{"formula": "monoclinic Na4In3AlS8 (sodium indium aluminum sulfide)", "sg": "No. 9", "xc": "ML-DFT-HSE06", "predicted band gap [eV]": 3.28}
{"formula": "Ti2Be3Zn", "sg": "P63/mmc", "case": "neutral Ti vacancy, Ti-rich", "xc": "ML-DFT-r2SCAN", "formation energy [eV]": 3.11}
{"formula": "rhombohedral As1 Cd1 Ga1 O1", "sg": "No. 146", "case": "paired As-on-Ga and Ga-on-As antisites, charge: 0", "xc": "ML-DFT-r2SCAN", "energy to exchange two nearby atoms [eV]": 2.47}
{"formula": "SrSi–diamond(111) interface", "xc": "ML-r2SCAN with HSE06 band edges", "remark": "this method failed a lab check", "electron barrier [eV]": 3.82}
{"formula": "orthorhombic LaNi2In intermetallic", "sg": "No. 51", "case": "neutral indium monovacancy (V_In), In-rich", "xc": "ML-DFT-r2SCAN", "formation energy [eV]": 1.76}
{"formula": "sulphotsumoite (Bi3Te2S)", "case": "(0001)-oriented surface", "xc": "ML-r2SCAN+rVV10", "surface energy [J/m²]": 0.15}
{"formula": "amorphous Si0.6Hf0.4Se1.71N0.19 on 4H-SiC", "xc": "ML-r2SCAN with hybrid band edges", "remark": "a learned potential made the glass; this method failed a lab check", "electron barrier [eV]": 0.85}
{"formula": "Au with Zn in solid solution (500 K)", "xc": "ML-DFT-r2SCAN", "free energy of segregation to grain boundaries [eV]": -0.18}